| Compound | Space group | System | Functional | Result |
|---|---|---|---|---|
| Ga$_9$TeP$_2$Pd$_{15}$ | P6$_3$/mcm, no. 193 | (10$\bar{1}$0) surface | ML-DFT-r2SCAN | E$_{ads}$ of H$_2$O (r2SCAN) -0.56 eV |
| Cs$_2$ZnSiOSe$_3$ | Cm, no. 8 | (010) surface | an ML model of the study of adsorption in HSE06+D4 (starting from r²SCAN's structures) | ΔE_O* (HSE06+D4) 1.75 eV |